Surrogate-model predictions

| Compound | Functional | Remark | Separation work [J/m²] |
|---|---|---|---|
| tetragonal W$_{2}$B(001) on cubic CsCl(100) | ML-predicted r2SCAN+rVV10 | this method failed a lab check: work of separation | 0.9 |
| Pnma SnSe(100) on R-3m RbErO2(10-14) | ML-predicted r2SCAN+rVV10 | - | 0.5 |